Estimates from a network trained on simulations for materials that may not exist.

[ML-DFT-r2SCAN] Er2Mn2Co7Ni2B7 (Amm2) (remark: 4f moments left out): E(lowest non-FM order) − E(FM) = -15 meV per magnetic atom
[ML-r2SCAN+rVV10] SiS2(110) with a Bi2Te3(0001) overlayer: interface dipole = 0.12 eV